# Surrogate-model predictions for known or invented materials (not calculations)

GeTe glass (atomic ratio Ge:Te = 51:49) | ML-r²SCAN with HSE06's shift (remark: a learned potential made the glass; this method failed a lab check) | estimated Tauc gap energy ET: 0.34 eV